Machine-learning estimates for real and hypothetical materials.

With ML-r2SCAN + SOC, we obtain for Zr6Ca3K2O16 (space group P-1) a CB spin-splitting coefficient α of 0.0000 eV Å.

With ML-r2SCAN + SOC, we obtain for ZnNb3ScSr2Si2O16 (space group P2_1/c) a CB spin-splitting coefficient α of 0.0000 eV Å.

With ML-r2SCAN + SOC, we obtain for C3H2CuN7 (space group P2_1/c) a CB spin-splitting coefficient α of 0.0000 eV Å.

Calculations on Rb(TeO3)H (space group C2) with ML-r2SCAN + SOC yield a CB spin-splitting coefficient α of 0.2011 eV Å.

Calculations on In2GaSb3 (space group Cc) with ML-r2SCAN + SOC yield a CB spin-splitting coefficient α of 0.3056 eV Å.

Calculations on In2KAsS2 (space group I-4m2) with ML-r2SCAN + SOC yield a CB spin-splitting coefficient α of 0.1154 eV Å.

Calculations on NaAgBe2I6 (space group C2/c) with ML-r2SCAN + SOC yield a CB spin-splitting coefficient α of 0.0000 eV Å.

With ML-r2SCAN + SOC, we obtain for S30H44Zr2O4 (space group P-1) a CB spin-splitting coefficient α of 0.0000 eV Å.

With ML-r2SCAN + SOC, we obtain for SOBr2 (space group Pca2_1) a CB spin-splitting coefficient α of 0.1316 eV Å.

With ML-r2SCAN + SOC, we obtain for WBa2O5 (space group C2/m) a CB spin-splitting coefficient α of 0.0000 eV Å.

Calculations on Hf6H8CdN6O6 (space group P2_1/c) with ML-r2SCAN + SOC yield a CB spin-splitting coefficient α of 0.0000 eV Å.

Calculations on Pb2Cr4Na3CsO16 (space group R-3m) with ML-r2SCAN + SOC yield a CB spin-splitting coefficient α of 0.0000 eV Å.

With ML-r2SCAN + SOC, we obtain for AlLiNa2F6 (space group Fm-3m) a CB spin-splitting coefficient α of 0.0000 eV Å.

With ML-r2SCAN + SOC, we obtain for Ge16H24PtC6O15 (space group P-1) a CB spin-splitting coefficient α of 0.0000 eV Å.

With ML-r2SCAN + SOC, we obtain for CdSe (cadmium selenide) (space group P6_3/m) a CB spin-splitting coefficient α of 0.0000 eV Å.

Calculations on Fr2RbAs (space group P63/mmc) with ML-r2SCAN + SOC yield a CB spin-splitting coefficient α of 0.0000 eV Å.